Machine-learning estimates, not calculations

When the B_Hf-Ba_Hf pair in monoclinic HfO2 (P21/c) is calculated with ML-predicted HSE06, the Fermi-level-dependent binding energy at mid-gap is 0.98 eV.